Estimates for ideal, clean interfaces

trigonal ZrS2 (0001) on a tetragonal HgCdTe2 (112) [zincblende (110)] substrate | surrogate r2SCAN+rVV10 | ideal work of separation 0.2 J/m2
HfN (110) (rock salt type)–Y (0001) interface | surrogate r2SCAN+rVV10 (remark: this method has passed no lab check, and failed one on pairs that react) | ideal work of separation 3.56 J/m2
Ir(001) on BaF2(111) (fluorite structure) | surrogate r2SCAN+rVV10 (remark: this method failed a lab check: a work of adhesion's change between two substrates) | ideal work of separation 0.69 J/m2
trigonal SnSe2 (0001) on a rhombohedral GeTe (11-20) substrate | surrogate r2SCAN+rVV10 | ideal work of separation 0.32 J/m2
P42/mnm CoGa3(001) on F-43m ZnTe(100) | surrogate r2SCAN+rVV10 (remark: this method failed a lab check: work of separation) | ideal work of separation 1.41 J/m2
orthorhombic CrB (010) on a hexagonal ScTe (10-11) substrate | surrogate r2SCAN+rVV10 | ideal work of separation 3.26 J/m2
Fd-3m TiW(110) [bcc (110)] on P6/mmm MgB2(10-11) | surrogate r2SCAN+rVV10 | ideal work of separation 4.21 J/m2
Fm-3m BaS(100) on Fm-3m KI(100) | surrogate r2SCAN+rVV10 | ideal work of separation 0.23 J/m2
rhombohedral InSe (0001) on a SnSe (100) (Pnma) substrate | surrogate r2SCAN+rVV10 | ideal work of separation 0.27 J/m2
bcc Ta (110) on a rhombohedral LaAlO3 (10-14) substrate | surrogate r2SCAN+rVV10 (remark: this method failed a lab check: work of separation) | ideal work of separation 1.85 J/m2
orthorhombic ZrPtGe (001) on a tetragonal Nb4O5 (100) substrate | surrogate r2SCAN+rVV10 | ideal work of separation 3.42 J/m2
cubic ThN (111) on a cubic KBr (100) substrate | surrogate r2SCAN+rVV10 (remark: this method failed a lab check: work of separation) | ideal work of separation 0.3 J/m2
orthorhombic AlO2H (100) on a cubic GaSb (110) substrate | surrogate r2SCAN+rVV10 | ideal work of separation 0.25 J/m2
cubic Nb3Ge (100) on an α-Pt2Si (101) substrate | surrogate r2SCAN+rVV10 | ideal work of separation 3.89 J/m2
hexagonal MoN (11-20) on a L12 ThRh3 (110) substrate | surrogate r2SCAN+rVV10 | ideal work of separation 4 J/m2
cubic YN (100) on an orthorhombic CsCuO (100) substrate | surrogate r2SCAN+rVV10 | ideal work of separation 0.8 J/m2
Pmc21 AlGaN2(100) [wurtzite (11-20)] on Fm-3m Li2O(111) | surrogate r2SCAN+rVV10 | ideal work of separation 1.33 J/m2
Pm-3m Na3OCl(100) on I4/mmm Ba2HfS4(001) | surrogate r2SCAN+rVV10 | ideal work of separation 0.65 J/m2
α-V2C (110) on a monoclinic NbSe3 (001) substrate | surrogate r2SCAN+rVV10 | ideal work of separation 3.83 J/m2
P63/m Si3N4(0001) on P-3m1 BaMg2P2(0001) | surrogate r2SCAN+rVV10 | ideal work of separation 2.67 J/m2
Cmcm ZrSi(111) on C2/m As2Te3(100) | surrogate r2SCAN+rVV10 (remark: this method failed a lab check: work of separation) | ideal work of separation 0.75 J/m2
cubic Ir (111) on a tetragonal Ti2N (210) substrate | surrogate r2SCAN+rVV10 | ideal work of separation 5.25 J/m2
hexagonal Sm (0001) on a cubic TbNiSb (110) substrate | surrogate r2SCAN+rVV10 (remark: this method failed a lab check: work of separation) | ideal work of separation 2.22 J/m2
Pnnm Pd2B(101) on Pnma Pd3B(001) | surrogate r2SCAN+rVV10 | ideal work of separation 2.84 J/m2